# Machine-learning estimates for materials that may not exist (not first-principles results)

When B₆Sc₂Y (R3̄m, no. 166) is calculated with ML-r²SCAN+rVV10, the B_0 is 185 GPa.
We ran ML-r²SCAN+rVV10 on Li₂Rb₅Sr₂Te₃ (P3̄m1, no. 164) and found that its B_0 is 8.9 GPa.
We ran ML-r2SCAN on the (116) face of AlBiSn₄ (I4/mmm, no. 139) and found that its vacuum work function is 4.16 eV.
When BiCd₂F₂SbSe₄ (P1̄, no. 2) is calculated with ML-r²SCAN+rVV10, without spin-orbit coupling, averaged at 300 K, over all directions, the mean hole effective mass m_h* is 0.94 m0.
When F-43m ZnSe(110) on P6322 BaAl2O4(0001) is calculated with ML-r²SCAN+rVV10 (remark: this method failed a lab check), the separation work is 0.88 J m-2.
When the (112̄0) face of OsRe₆Ru (P6̄m2, no. 187) is calculated with ML-r2SCAN, the surface energy is 3.49 J m-2.
We ran ML-r²SCAN+rVV10 on Ge₂HfMg₂Se₈ (P4₃, no. 78) and found that its shear modulus μ is 17.4 GPa.
When the (211) surface of Na5Co2S4Br (I4mm) is calculated with ML-r²SCAN+rVV10, the surface energy is 0.56 J m-2.